compound  functional  remark  result
amorphous Ge25Ga3S67Se5  ML-DFT-HSE06  a learned potential made the glass  predicted Eg (without band tails) 2.95 eV
As7Ga6Se87 glass  ML-r2SCAN+D3  a learned potential made the glass  predicted Eg (without band tails) 1.47 eV
amorphous Sb46Y32Ta22 oxide  ML-DFT-r2SCAN  a learned potential made the glass  predicted Eg including tail states 3.28 eV
Ge44S35Si21 glass  ML-r2SCAN+D3  a learned potential made the glass  predicted Eg (without band tails) 1.48 eV
Ge37Se30Te33 glass  ML-r2SCAN+D3  a learned potential made the glass  predicted Eg (without band tails) 1.12 eV
Ga15S85 glass  ML-DFT-HSE06  a learned potential made the glass  predicted Eg (without band tails) 2.43 eV
Ca29Sb18Se43Te10 glass  ML-r2SCAN+D3  a learned potential made the glass  predicted Eg (without band tails) 1.90 eV
Al0.53Y0.28Ta0.09Si0.1O1.64 glass  ML-DFT-r2SCAN  a learned potential made the glass  predicted Eg including tail states 4.23 eV
Si0.43Al0.29La0.28O1.715 glass  ML-DFT-r2SCAN  a learned potential made the glass  predicted Eg including tail states 4.41 eV
Si0.72Y0.28O1.86 glass  ML-DFT-r2SCAN  a learned potential made the glass  predicted Eg including tail states 4.74 eV
TiO2/Al2O3-doped SiO2 glass (7.4 mol% TiO2 and 5.3 mol% Al2O3)  ML-DFT-HSE06  a learned potential made the glass  predicted Eg including tail states 4.96 eV
Al2O3-Ga2O3-SiO2 glass (33.1 mol% Al2O3 and 28.2 mol% Ga2O3, balance SiO2)  ML-DFT-HSE06  a learned potential made the glass  predicted Eg including tail states 4.88 eV
Si0.77Ta0.14Y0.09OxNy glass (N/(N+O) = 0.25)  ML-DFT-r2SCAN  a learned potential made the glass  predicted Eg including tail states 2.79 eV
Si0.4Al0.3Mg0.19Sc0.11O1.605 glass  ML-DFT-r2SCAN  a learned potential made the glass  predicted Eg including tail states 4.32 eV
As15Ge25S19Se10Te31 glass  ML-DFT-HSE06  a learned potential made the glass  predicted Eg (without band tails) 1.68 eV
Si0.75La0.14Y0.11OxNy glass (N/(N+O) = 0.36)  ML-DFT-r2SCAN  a learned potential made the glass  predicted Eg including tail states 3.39 eV
Ge0.65Y0.26La0.09O1.825 glass  ML-DFT-r2SCAN  a learned potential made the glass  predicted Eg including tail states 3.81 eV
Ga13Ge25S51Se11 glass  ML-r2SCAN+D3  a learned potential made the glass  predicted Eg (without band tails) 2.08 eV
amorphous As13Mg4Sb69S14  ML-DFT-HSE06  a learned potential made the glass  predicted Eg (without band tails) 1.32 eV
amorphous Sb19Si9S72  ML-r2SCAN+D3  a learned potential made the glass  predicted Eg (without band tails) 1.82 eV
As37S20Sb19Te24 glass  ML-DFT-HSE06  a learned potential made the glass  predicted Eg (without band tails) 1.60 eV
Si0.96Sr0.04OxNy glass (N/(N+O) = 0.4)  ML-DFT-HSE06  a learned potential made the glass  predicted Eg including tail states 4.40 eV
Si0.56Sc0.44OxNy glass (N/(N+O) = 0.26)  ML-DFT-r2SCAN  a learned potential made the glass  predicted Eg including tail states 3.26 eV
Ge36Se31Si4Te29 glass  ML-r2SCAN+D3  a learned potential made the glass  predicted Eg (without band tails) 1.21 eV